Q: What does ML-r2SCAN meta-GGA give for PtTaSr4O8 [Cmmm, no. 65] (temperature: 300 K)?
A: The isochoric heat capacity is 2.36 MJ/(m³ K).

Task: estimate the ML-r2SCAN meta-GGA result for MgBa3GeN4 [Pnna, no. 52] (temperature: 300 K).
Answer: isochoric heat capacity 1.86 MJ/(m³ K)

Q: What does ML-r2SCAN meta-GGA give for RaNaH6Ir [Pna2_1, no. 33] (temperature: 300 K)?
A: The isochoric heat capacity is 1.59 MJ/(m³ K).

Task: estimate the ML-r²SCAN+U result for PtInCuO6 [P4_2nm, no. 102] (temperature: 300 K).
Answer: isochoric heat capacity 2.88 MJ/(m³ K)

Task: estimate the ML-r2SCAN meta-GGA result for C6H5AgN2O2S [P2_12_12_1, no. 19] (temperature: 300 K).
Answer: isochoric heat capacity 1.77 MJ/(m³ K)

Q: What does ML-r2SCAN meta-GGA give for hexagonal GaNaCs2F6 (temperature: 300 K)?
A: The isochoric heat capacity is 2.18 MJ/(m³ K).

Q: What does ML-r2SCAN meta-GGA give for Ga2MgSiN4 [R3, no. 146] (temperature: 300 K)?
A: The isochoric heat capacity is 2.47 MJ/(m³ K).

Q: What does ML-r²SCAN+U give for La2VP2WO10 [Pnma, no. 62] (temperature: 300 K)?
A: The isochoric heat capacity is 2.24 MJ/(m³ K).